Neural-network predictions for real and hypothetical materials

ML-r2SCAN predicts that the a-SiO2/a-HfO2 interface with Cs–Pb oxide interlayer (cation ratio 75:25) (remark: a learned potential made the glass; this method failed a lab check; the HfO2 is largely crystalline) has a shift in threshold voltage of -1.96 V. ML-r2SCAN+rVV10 with HSE06 band edges gives monolayer InSe on Rh(100) (remark: this method failed a lab check) an n-SBH of 0.7 eV. ML-r2SCAN with hybrid band edges predicts that the Y0.7Al0.3O1.09N0.27/ML MoTe2 interface (remark: a learned potential made the glass; this method failed a lab check) has a CBO (Y0.7Al0.3O1.09N0.27 minus MoTe2) of 2.5 eV. ML-HSE06 + spin-orbit coupling gives the In0.4375Al0.5625As0.8125Sb0.1875/In0.25Al0.75As0.1875Sb0.8125 interface, pseudomorphic on InP(110) (remark: this method failed a lab check) a valence-band edge of In0.4375Al0.5625As0.8125Sb0.1875 above that of In0.25Al0.75As0.1875Sb0.8125 of -0.6 eV. ML-r2SCAN gives YSF (P4/mcc) a heat of formation of -3.4 eV atom⁻¹. ML-HSE06 gives Cl on O's site in Cs2UO4 (I4/mmm) (remark: further charges may be stable) a donor level (+/0) above E_v of 2.1 eV. ML-r2SCAN with HSE06 band edges predicts that a Li substitutional on Nd (Li_{Nd}) in A-type neodymium oxide (remark: further charges may be stable; 4f levels left out) has an acceptor level (0/−) above E_v of 1.0 eV. ML-r2SCAN predicts that tantalum silver telluride (Ta5AgTe4) (I4/m, No. 87) has a bulk modulus B_0 of 55 GPa. ML-PBEsol gives Y2SbTeRhAu6 (P213, No. 198) a rigidity modulus of 27 GPa. ML-r2SCAN predicts that lead manganese scandium selenide (Pb4MnSc6Se14) (P21/c, No. 14) has a heat of formation of -1.5 eV atom⁻¹. ML-RPBE predicts that the (110) face of beryllium tin arsenide (BeSnAs2) (I-42d, No. 122) has a RPBE adsorption energy of S of -0.2 eV. ML-r2SCAN gives FeTlCaSr3Se6 (Cmmm, No. 65) a high-frequency dielectric constant ε_∞ (r2SCAN) of 6.7.